Approximate values from a learned model for known or invented materials (not calculations).

Formula; Symmetry; Theory; Electron band mass [m₀]
CaBeAsF; P4/nmm; ML-r2SCAN; 0.39
AsLi2S4Tl; I-42m; ML-r2SCAN; 0.64
HgS4SnTl2; I-42m; ML-r²SCAN+rVV10; 0.44
Cs3HSe; Pm-3m; ML-r²SCAN+rVV10; 0.48
C11H12BrN; P2_1; ML-r²SCAN+rVV10; 4.9
AlCrSe4Zn; Imma; ML-r2SCAN; 0.70
C4H12Sb10O4; P-1; ML-r²SCAN+rVV10; 0.56
Fe3O7Ti2; I4/mmm; ML-r2SCAN; 1.55
Br2La2Pb; P-3m1; ML-r²SCAN+rVV10; 0.39
ordered Rb0.5Li0.5VPb2Br8; P3m1; ML-r²SCAN+U+rVV10; 11.5
BaH6IrNa; F-43m; ML-r2SCAN; 0.69
ordered K0.5Na0.5NbO3; I4_1/a; ML-r2SCAN; 1.53
ordered Ba0.8Sr0.05Ca0.15Br2; C222; ML-r²SCAN+rVV10; 0.61
AlH2Pu3O10·2H2O; P2/c; ML-r²SCAN+rVV10; 9.7
ordered NbPtIn0.75Ga0.25; P-43m; ML-r²SCAN+rVV10; 0.33
K2Ni3O4; P6_3/mmc; ML-r²SCAN+rVV10; 2.50